Rough figures, taken from calculations and perturbed at random

monoclinic hafnia, (Ca_Hf–Lu_Hf) defect complex by approximate HSE06 hybrid DFT (remark: the host may rearrange around Ca_Hf–Lu_Hf(0); the host may rearrange around Ca_Hf(0)) => pair binding energy (isolated defects minus complex) for (Ca_Hf–Lu_Hf)^0 formed from Ca_Hf^0 + Lu_Hf^0 0.91 eV